Estimates for ideal, clean interfaces

Crystal; Functional; Work of separation [J/m²]
ruthenium diboride (001) [Pmmn] on a palladium monotelluride (10-10) [P6_3/mmc] substrate; estimated r2SCAN+rVV10; 2.44
yttrium monosilicide (001) [Cmcm] on a tantalum hemicarbide (0001) [P-3m1] substrate; estimated r2SCAN+rVV10; 3.21